Properties predicted by machine learning for materials that may not exist (not calculations).

| Formula | Space group | Functional | Hole density-of-states effective mass [m_0] |
|---|---|---|---|
| V₃Mn₈MgF₂₄ | P4₂/mnm, No. 136 | ML-r2SCAN+U | 19.8 |